* Cl18Nb6Tl2V in R-3: ML-r2SCAN+U mh* 4.9 m_0
* Ga2NiO4 in Fd-3m: ML-r2SCAN+U, with HSE06's ε∞ low-frequency dielectric constant 10.3
* amorphous HfO2 covered by crystalline W3Zn: ML-r²SCAN (remark: a learned potential made the glass) unrelaxed work of adhesion 2.78 J m⁻²
* Cs2H4Zn in Pnma, neutral vacant Zn site (VZn), Zn-rich: ML-r²SCAN formation enthalpy 1.86 eV